Predictions of a model fitted to DFT for possibly hypothetical materials (not first-principles results).

## GeSe2O6 [#14], H interstitial (H_{i})
ML-HSE results
remark: further charges may be stable
trap level E_t − E_v (+/0): 3.33 eV

## KPO3 [#14], H interstitial (H_{i})
ML-DD-RSH-CAM results
remark: further charges may be stable
trap level E_t − E_v (+/0): 6.91 eV

## Y2MgSe4 [#227], Zr incorporated on the Y sublattice (ZrY)
ML-HSE results
remark: further charges may be stable
trap level E_t − E_v (+/0): 1.88 eV

## chalcopyrite CuBS2, Mg incorporated on the Cu sublattice (MgCu)
ML-HSE results
remark: further charges may be stable
trap level E_t − E_v (+/0): 2.71 eV